Surrogate-model predictions (not simulated directly)

We ran ML-r²SCAN on BaTi₃Ir₄ (space group P4/mmm) and found that its elastic tensor component C33 is 178 GPa.